# Estimates from a network trained on simulations for materials that may not exist (not calculations)

[ML-DFT-HSE06] orthorhombic Co2MgO3 in Immm: estimated E_gap = 3.8 eV
[ML-DFT-r2SCAN] monoclinic Mg2Li3Si6N6 in Cc: hole effective mass = 1.2 m_0
[ML-r2SCAN+rVV10] triclinic GaEuRb6I4Br8 in P-1: estimated E_gap = 0.2 eV
[ML-r2SCAN with HSE06 band edges] CaAlSiO4F in C2/c, Sb on Si's site, in the growth that favours it most (remark: further charges may be stable): defect formation energy at mid-gap = 2.4 eV
[ML-r2SCAN+rVV10] wurtz-stannite CdAg2SiS4: isotopically pure average lattice thermal conductivity at room temperature (r2SCAN, BTE) = 0.7 W m⁻¹ K⁻¹
[ML-r2SCAN, from the Fermi surface] tetragonal GaMg4Ba5 in P4/mmm: mean free-carrier plasma frequency ωpl = 3.3 eV
[an ML model of a dielectric-dependent hybrid + SOC] β-Sc2O3/β-AlIn0.5Ga0.5O3 heterostructure, coherently strained to (010)-oriented β-Ga2O3 (remark: this method failed a lab check): valence band offset (β-Sc2O3 relative to β-AlIn0.5Ga0.5O3) = 0.2 eV
[ML-DFT-r2SCAN] tetragonal Pt4Co2In2TiY3Ac2 in I4/mmm: plasma energy ħω_p = 2.6 eV
[ML-DFT-r2SCAN] orthorhombic Tb3Ga3PPb2 in Cmcm: plasma energy ħω_p = 3.4 eV
[ML-DFT-r2SCAN] tetragonal InNi2Sc3 in P4/mmm: shear modulus G = 44 GPa
[ML-r2SCAN+rVV10] two-layer AuGaTi2S6 (remark: this method failed a lab check): ideal work of separation = 0.34 J/m²
[ML-DFT-HSE06] TeSeO4 in Cc, (010) surface, from the bulk band edges: IP = 7.9 eV